These calculated values have been blurred a little, so none is exact.

Our approximate r²SCAN estimate of the partition energy (inside Si0.75Ge0.25 less inside Si) for a substitutional Sb impurity (Ge or Si site) at the Si0.75Ge0.25-on-Si(110) interface (1.19 x 10^14 cm^-2) (remark: the alloy is an ordered stand-in) is 0.08 eV.
This section concerns the N_O-F_O associate in α-Al2O3 (R-3c) (remark: F_O–N_O(+4) may not be converged; the host may rearrange around F_O–N_O(+4)), whose transition level above valence band (+4/+3) in approximate PBE0 is 1.50 eV.
When the Zr_Si-N_O associate in low quartz (SiO2) is treated with approximate r²SCAN, the lowest energy found relative to the nearest pair (charge -1, 3.62 Å apart) is -0.9 eV.
Within approximate HSE, the binding energy (positive if they attract) (between neutral defects) for the Ti_Zr-Hf_Zr associate in m-ZrO2 comes to about 0.3 eV.
The approximate HSE number for the binding energy (positive if they attract) (between neutral defects) of the H_i-B_Si associate in Si is 1.12 eV.
[approximate HSE06 + SOC] The shift of the electron barrier for the In-on-Si defect in atomic layer 2 (site 3, next to 4 Si atoms) of the Si/amorphous Ti0.33Si0.67 junction, sample 4 is about 0.51 eV.
With approximate r²SCAN, the segregation energy per defect for a Σ11(113) grain boundary in Ir with P in hole 1 and H for its tight atom is -1.0 eV.
With approximate HSE, the binding energy (positive if they attract) (between neutral defects) for the V_Al-Zn_Al associate in AlN (remark: Zn_Al–v_Al can rearrange into a lower defect; v_Al can rearrange into a lower defect) is 0.5 eV.
According to approximate r²SCAN, the energy relative to the main interface site (in place of Si, in the interior of Si) for Zn in place of Si at the interface of GaP on Si(001) (1.69×10¹⁴ per cm²) equals about 0.85 eV.
